Estimates, from a fitted model

# ML-estimated C_13 [GPa]; ML-estimated polycrystalline Young's modulus [gigapascals]
CuHgF4 = 64 62